Estimates, from a fitted model

Columns: ML-estimated band gap [electronvolts]; ML-estimated volume per atom [Å³]; ML-estimated Debye temperature [kelvin]
Gd(InSe2)3: 1.06, 26.1, 198
P-3m1 Ba1.764H2.529I0.48Br0.52: 3.07, 23.2, 211
MgZn7Se8 (P3m1, #156): 2.81, 23.1, 267
Ba5Ga2SiSe9S: 2.54, 29.1, 200
BaSr2Ti2O7: 3.38, 13.35, 472
Sr5Si2P6: 1.61, 25.8, 320
Rb2GeY4O9: 4.97, 15.36, 414
Ca0.75Ce2Mg0.25S4 (I-43d, #220): 2.19, 23.5, 305
Al0.08In0.92N: 1.22, 15.00, 403
AgErSO: 2.59, 16.83, 266
AlAs0.87Sb0.13: 1.86, 23.4, 373
Rb2GeAg2Se4: 2.14, 28.8, 156
CdSiAsSb (Cc, #9): 1.13, 26.2, 241
In0.9AgSn0.1O2: 2.99, 14.42, 293
BaP4O6Br10: 5.05, 26.5, 151
Ba0.15Sn0.85Sb4Te7 (P-3m1, #164): 0.35, 32.4, 169
YSb1.2P0.8O4Br: 3.19, 17.10, 299
Cd2Be0.42Hg0.58S3: 2.14, 23.1, 219
Nd2CdO4: 3.80, 15.50, 344
Ga0.21In1.79Se3: 1.86, 27.9, 187
Ba2NaP5S15: 3.35, 24.6, 223
Li2Bi2Se6Ge: 0.95, 24.8, 193
NiIn2Se4: 0.97, 24.7, 184
Ba2Li2DyH9: 3.18, 12.46, 369